Lu$_{3}$Pt/amorphous HfO$_{2}$ interface, with 2 O/nm² at the interface | ML-r²SCAN (remark: a learned potential made the glass) | ideal work of separation with unrelaxed surfaces 4.12 J/m2
largely disordered AlHf/amorphous SiO$_{2}$ interface | ML-r²SCAN (remark: a learned potential made the glass) | ideal work of separation with unrelaxed surfaces 2.38 J/m2
crystalline MgVN$_{2}$/amorphous HfO$_{2}$ interface | ML-r²SCAN (remark: a learned potential made the glass) | ideal work of separation with unrelaxed surfaces 1.78 J/m2
CrCu/amorphous HfO$_{2}$ interface | ML-r²SCAN (remark: a learned potential made the glass) | ideal work of separation with unrelaxed surfaces 1.61 J/m2